Surrogate-model predictions

estimated r2SCAN+rVV10 predicts that P-3m1 Ta2C(0001) on I4/mcm V5Si3(110) has a work of separation of 4.9 J/m².

estimated r2SCAN+rVV10 predicts that a film of Fd-3m HfW2(111) on I4/mmm MoSi2(110) has a work of separation of 4.9 J/m².

estimated r2SCAN+rVV10 predicts that a film of Ibam SiSe2(010) on Fm-3m SrO(100) has a work of separation of 0.3 J/m².

estimated r2SCAN+rVV10 predicts that a film of P63/mmc Ti(0001) on P63/mcm Y5Si3(10-10) has a work of separation of 3.2 J/m².

estimated r2SCAN+rVV10 predicts that the Au(001)/BaO-terminated cubic perovskite-structured BaZrO3(001) interface (remark: this method failed a lab check: a work of adhesion's change between two substrates) has a work of separation of 0.8 J/m².

estimated r2SCAN+rVV10 gives a film of Fd-3m ZrMo2(110) on Pm-3m TiRu(100) a work of separation of 5.2 J/m².

estimated r2SCAN+rVV10 gives a film of I4/mmm In(110) on I-42d AgInSe2(101) (remark: this method failed a lab check: work of separation) a work of separation of 0.8 J/m².

estimated r2SCAN+rVV10 predicts that a film of I41md NbP(001) on Cmc21 Si2N2O(110) (remark: this method failed a lab check: work of separation) has a work of separation of 2.7 J/m².

estimated r2SCAN+rVV10 predicts that a film of P63/mmc Sm(0001) on P-3m1 SrMg2As2(0001) (remark: this method failed a lab check: work of separation) has a work of separation of 1.3 J/m².

estimated r2SCAN+rVV10 gives a film of P21/m TaSe3(001) on Fm-3m Co2MnSi(111) a work of separation of 2.2 J/m².

estimated r2SCAN+rVV10 gives a film of P4mm PbTiO3(210) on Pnma ThS2(100) a work of separation of 1.2 J/m².

estimated r2SCAN+rVV10 predicts that a film of Fm-3m Pd(100) on Cmc21 Sr2Nb2O7(010) (remark: this method failed a lab check: work of separation) has a work of separation of 0.8 J/m².

estimated r2SCAN+rVV10 gives a film of I4/mcm W2B(101) on P63/mmc SrIn2P2(0001) (remark: this method failed a lab check: work of separation) a work of separation of 2.5 J/m².

estimated r2SCAN+rVV10 predicts that the Mg(0001)/TaN(10−11) (ε-TaN type) interface (remark: this method has passed no lab check, and failed one on pairs that react) has a work of separation of 2.1 J/m².

estimated r2SCAN+rVV10 gives I-42d CdGeAs2(100) on I41/amd Mg2NF(001) a work of separation of 0.9 J/m².

estimated r2SCAN+rVV10 gives a film of P42/mnm MoO2(100) on R-3m KPrS2(0001) (remark: this method failed a lab check: work of separation) a work of separation of 0.4 J/m².

estimated r2SCAN+rVV10 predicts that P6/mmm TaB2(10-11) on P63/mmc Ti2AlC(0001) has a work of separation of 4.6 J/m².

estimated r2SCAN+rVV10 gives a film of Pm-3m LiTl(110) on Im-3m V(110) a work of separation of 2.5 J/m².

estimated r2SCAN+rVV10 predicts that a film of Pa-3 PdAs2(110) on I-4 Ni3P(110) has a work of separation of 2 J/m².

estimated r2SCAN+rVV10 predicts that a film of I4/mmm Bi2O2Te(101) on Fd-3m Ge(111) has a work of separation of 1.1 J/m².

estimated r2SCAN+rVV10 gives a film of Cmcm ScGe(111) on Fm-3m HoTe(100) a work of separation of 1.3 J/m².

estimated r2SCAN+rVV10 gives Im-3m V(110) on I4/mmm Ba2PbO4(001) (remark: this method failed a lab check: work of separation) a work of separation of 3.2 J/m².

estimated r2SCAN+rVV10 gives Cr(110) on CaTiO3(001) (orthorhombic perovskite structure) (remark: this method failed a lab check: a work of adhesion's change between two substrates) a work of separation of 2 J/m².

estimated r2SCAN+rVV10 predicts that a film of Fd-3m PrPt2(110) on I-42d CuAlSe2(110) (remark: this method failed a lab check: work of separation) has a work of separation of 1.6 J/m².

estimated r2SCAN+rVV10 predicts that Sb(0001) on ThO2(111) (fluorite structure) (remark: this method failed a lab check: a work of adhesion's change between two substrates) has a work of separation of 0.3 J/m².

estimated r2SCAN+rVV10 predicts that a film of P63/mcm Ta5N6(10-10) on Pnma NiGe(011) has a work of separation of 2.7 J/m².

estimated r2SCAN+rVV10 gives the Cd(0001)/Y-terminated aluminium diboride-structured YB2(0001) interface (remark: this method has passed no lab check, and failed one on pairs that react) a work of separation of 1.7 J/m².

estimated r2SCAN+rVV10 gives Cmcm Hf3AlN(001) on P4/mmm TiAl(110) a work of separation of 3.3 J/m².

estimated r2SCAN+rVV10 gives a film of P6/mmm ThNi2(10-10) on P21/m MoTe2(001) a work of separation of 1.8 J/m².

estimated r2SCAN+rVV10 predicts that P63/mmc Ti2AlC(0001) on Fm-3m ThSe(100) has a work of separation of 2.3 J/m².

estimated r2SCAN+rVV10 gives a film of Pm-3m ErMg(111) on R-3m CaCN2(01-12) (remark: this method failed a lab check: work of separation) a work of separation of 1 J/m².

estimated r2SCAN+rVV10 gives P6/mmm TiB2(10-12) on Pm-3m YAg(110) a work of separation of 3.3 J/m².